compound; space group; case; functional; remark; result
Al₃SrKSi₃; P4/nmm, #129; -; ML-r2SCAN+rVV10; -; predicted electronic band gap 0.00 eV
germanium (111) covered by YPt₃; -; -; ML-r2SCAN with HSE06 band edges; this method failed a lab check; electron injection barrier 0.66 eV
AuSeBr; P21/c; -; ML-r2SCAN+rVV10; -; electron effective mass m* 0.79 m_e
Nb₆La₄MgCeO₂₄; P-1, #2; -; ML-r2SCAN; -; bulk modulus B0 127 GPa
a-SiO₂/a-HfO₂ (oxide layer: 50% La + 50% Bi); -; -; ML-r2SCAN; "a learned potential made the glass; this method failed a lab check; the HfO2 is largely crystalline"; change in threshold voltage -0.713 V
amorphous B56Si44 oxide; -; -; ML-r2SCAN with HSE06's shift; "a learned potential made the glass; this method failed a lab check"; predicted optical band gap (Tauc) 8.21 eV
amorphous Si83Ca11Mg6 oxide; -; -; ML-r2SCAN with HSE06's shift; "a learned potential made the glass; this method failed a lab check"; predicted optical band gap (Tauc) 6.98 eV
AlBrF₄; P2₁/c, #14; for T = 300 K; ML-r2SCAN+U; -; κ_lat without phonon-isotope scattering 3.8 W/mK
CaSiGeO₅; C2/c, #15; -; ML-HSE06; -; ion-clamped dielectric constant 3.16
film of antimony (0001) on Pd₂B (110); -; -; ML-r2SCAN+rVV10; this method failed a lab check; work of separation W_sep 1.50 J/m^2
W3Ta on amorphous ZrO2 with 7 O/nm² between them; -; -; ML-r2SCAN; "a learned potential made the glass; this method failed a lab check"; metal gate effective work function 4.15 eV
cobalt aluminide (110) coating on lithium niobate-type lithium tantalate (11−20); -; -; ML-r2SCAN+rVV10; this method failed a lab check; work of separation W_sep 1.56 J/m^2
a-Sb₁₆Ge₁₇Se₆₇; -; -; ML-r2SCAN+rVV10; a learned potential made the glass; energy of formation -0.17 eV atom⁻¹
LaMg2Co; P-1; (12-2) surface; ML-r2SCAN; -; surface energy per unit area 0.81 J/m^2
CuGd₂RbTe₄; Cmcm, #63; -; ML-HSE06; -; predicted electronic band gap 1.19 eV
R-3m Y2C(0001) on P63mc ZnO(0001)A; -; -; ML-r2SCAN+rVV10 with HSE06 band edges; this method failed a lab check; electron injection barrier 0.22 eV
TiGe₂O₆; P4₂/mnm, #136; -; ML-r2SCANh; without LO-TO splitting; highest Γ-point phonon frequency 850 1/cm
gallium nitride with an a-Ge₂Nb₂O₉ overlayer; -; -; ML-r2SCAN with hybrid band edges; "a learned potential made the glass; this method failed a lab check"; conduction band offset (CBO, barrier for electrons) 1.14 eV
CdₓMg₁₋ₓS (x = 0.25)/MgS₁₋ₓTeₓ (x = 0.0625) interface, strained to GaAs (001); -; -; ML-HSE06 + SOC; this method failed a lab check; valence-band offset (Cd₀.₂₅Mg₀.₇₅S minus MgS₀.₉₃₇₅Te₀.₀₆₂₅) -0.52 eV
1L antimonene supported on Td-WTe₂; -; -; ML-r2SCAN+rVV10; -; energy per unit area to separate the interface into unrelaxed slabs 0.23 J/m^2
MgCs₂HF₃; Immm, #71; (100) surface plane; ML-r2SCAN+rVV10; -; surface energy per unit area 0.33 J/m^2
BaHf0.75Ge0.25O3/Ba0.5Sr0.5HfO3 on Ba0.5Sr0.5Zr0.75Sn0.25O3(001); -; -; an ML model of a dielectric-dependent hybrid + SOC; this method failed a lab check; conduction-band offset (Ba₀.₅Sr₀.₅HfO₃ minus BaHf₀.₇₅Ge₀.₂₅O₃) 0.04 eV
Sn₃Tl₆Np₃Se₁₀S₁₄; P2/m, #10; -; ML-r2SCAN+rVV10; -; predicted electronic band gap 0.44 eV
Mg₂Ti₆Ge₃PdRh₃; C2/m, #12; point defect v_Rh⁰, at the Rh-rich extreme; ML-r2SCAN; -; defect formation energy 2.68 eV